formula, space group, system, theory, remark, result
Li4P3NbO12, R3, H(i), ML-DFT-HSE06, further charges may be stable, E(0/-1) - E_VBM 4.79 eV
ZrTaC2, R-3m, (10-11) facet, ML-DFT-r2SCAN, -, surface formation energy 3.09 J m⁻²
Ba2TiSnGeO8, R-3m, "V(O)×, oxygen chemical potential at its upper limit", ML-DFT-r2SCAN, -, defect formation energy 4.18 eV
PtIrO4, Cmmm, -, ML-DFT-r2SCAN, -, B_0 265 GPa
CdSnTeO6, P-31c, -, ML-DFT-HSE06, -, predicted band gap 3.25 eV
ZnSiAsP, Cc, V(P), ML-DD-RSH-CAM, further charges may be stable, E(+1/0) - E_VBM 0.77 eV
Sc3B3N, Cmcm, (001) facet, ML-DFT-r2SCAN, -, vacuum work function 3.39 eV
Ag9As2P, Cm, (111) facet, ML-r2SCAN+rVV10, -, vacuum work function 4.60 eV
Na2Rh2GeSe6, C2/m, -, ML-DFT-HSE06, -, predicted band gap 1.70 eV
Cu2Ag2Te3O10, P-1, -, ML-DFT-r2SCAN, -, ε(0) 15.2
DyHfHg2, Fm-3m, (110) facet, ML-RPBE, -, adsorption energy of atomic carbon at the GGA-RPBE level 1.52 eV
LiF(001)/Ir(111) interface, -, -, ML-r2SCAN+rVV10 with HSE06 band edges, -, E_c − E_F at the interface 6.68 eV